SrTl(110)/BaSb2O6(10-11) | ML-r²SCAN+rVV10 with HSE06 band edges (remark: this method failed a lab check) | n-type Schottky barrier 0.39 eV
LaMg3(100)/SrNiF6(11-20) | ML-r²SCAN+rVV10 with HSE06 band edges (remark: this method failed a lab check) | n-type Schottky barrier 0.39 eV
ZrSi2(010)/Ba3MgNb2O9(01-11) | ML-r²SCAN+rVV10 with HSE06 band edges (remark: this method failed a lab check) | n-type Schottky barrier 0.45 eV
P63mc MoN(10-10) on I-42d MgGeP2(100) | ML-r²SCAN+rVV10 with HSE06 band edges (remark: this method failed a lab check) | n-type Schottky barrier 1.16 eV
P63/mmc WB2(0001) on Fm-3m CaO(100), fit 2 | ML-r²SCAN+rVV10 with HSE06 band edges (remark: this method failed a lab check) | n-type Schottky barrier 1.59 eV
PtGe2(101)/Ca2SnO4(010) | ML-r²SCAN+rVV10 with HSE06 band edges (remark: this method failed a lab check) | n-type Schottky barrier 1.33 eV
Imma BaAg2(011) on F-43m BeTe(110) | ML-r²SCAN+rVV10 with HSE06 band edges (remark: this method failed a lab check) | n-type Schottky barrier 1.01 eV
Pnma Ni2Ge(101) on I-42d AgInSe2(110) | ML-r²SCAN+rVV10 with HSE06 band edges (remark: this method failed a lab check) | n-type Schottky barrier -0.19 eV
Pm-3m CoGa(110) on Pnma NdBO3(100) | ML-r²SCAN+rVV10 with HSE06 band edges (remark: this method failed a lab check; 4f levels left out) | n-type Schottky barrier 3.02 eV
Ta2Si(101)/Ga2AsP(100) [zincblende (110)], lattice match 2 | ML-r²SCAN+rVV10 with HSE06 band edges (remark: this method failed a lab check) | n-type Schottky barrier 1.02 eV
ZrH2(101)/PbZrO3(001) | ML-r²SCAN+rVV10 with HSE06 band edges (remark: this method failed a lab check) | n-type Schottky barrier 0.26 eV
Fm-3m PtSn2(111) on Pnma LaCrO3(100) | ML-r²SCAN+rVV10 with HSE06 band edges (remark: this method failed a lab check) | n-type Schottky barrier 1.84 eV
AlB2-type YSi2(10-10)/MgB7(010) | ML-r²SCAN+rVV10 with HSE06 band edges (remark: this method failed a lab check) | n-type Schottky barrier 0.96 eV
TiTc(100)/YNbO4(010) | ML-r²SCAN+rVV10 with HSE06 band edges (remark: this method failed a lab check) | n-type Schottky barrier 0.78 eV
FePt(100)/BaF2(110) | ML-r²SCAN+rVV10 with HSE06 band edges (remark: this method failed a lab check) | n-type Schottky barrier 2.41 eV
Ag(100)/GeAsSe(001) | ML-r²SCAN+rVV10 with HSE06 band edges (remark: this method failed a lab check) | n-type Schottky barrier 0.63 eV